Output of a DFT surrogate for materials that may not exist:

Crystal; Space group; Theory; Static relative permittivity
orthorhombic barium tin oxide Ba2Sn3O8; Cccm, orthorhombic; ML-r2SCAN meta-GGA; 10.0